Estimates, from a fitted model

# ML-estimated bandgap [electron volts]; ML-estimated θ_D [K]
Tb₀.₀₁Gd₀.₉₉In₂F₉ 6.69 300
P₃SmZn₃ 0.59 350
Ag₈Se₆Si 1.09 150
K₂Mo₃O₁₂Zr 3.53 280
B₄InLiO₈ 5.21 580
Ag₂MnS₅Sc₂ 1.80 270
AlB₁₄Se 2.47 990
Pt₀.₉₈Sn₀.₀₂F₂ 2.30 220